Surrogate-model predictions for materials that may not exist.

HfZrNi (Ima2) was studied in ML-r2SCAN, quasi-harmonic to first order, where its average linear CTE at 300 K (r2SCAN) equals 8.8 ppm/°C.

Within ML-r²SCAN, K<sub>7</sub>CoC<sub>57</sub> (Cmc2<sub>1</sub>) is found to have an α<sub>V</sub>/3 at 300 K of 7.9 ppm/°C.

Within ML-r2SCAN, quasi-harmonic to first order, CdAl<sub>2</sub>Te<sub>4</sub> (I-4) is found to have an average linear CTE at 300 K (r2SCAN) of 8.5 ppm/°C.

Within ML-r2SCAN, quasi-harmonic to first order, Y<sub>2</sub>CrO<sub>6</sub> (Pc) is found to have an average linear CTE at 300 K (r2SCAN) of 10.1 ppm/°C.

AlSnGeSb (C2/c) was studied in ML-r2SCAN+rVV10, quasi-harmonic to first order, where its average linear CTE at 300 K (r2SCAN) equals 5.1 ppm/°C.

SmOF (samarium oxide fluoride) (P4/nmm) was studied in ML-r²SCAN, where its α<sub>V</sub>/3 at 300 K equals 12.1 ppm/°C.

Within ML-r2SCAN, quasi-harmonic to first order, CoRu<sub>3</sub>Sn<sub>4</sub> (P4/mmm) is found to have an average linear CTE at 300 K (r2SCAN) of 10.7 ppm/°C.

Within ML-r2SCAN, quasi-harmonic to first order, In2TeO6 (P321) is found to have an average linear CTE at 300 K (r2SCAN) of 4.9 ppm/°C.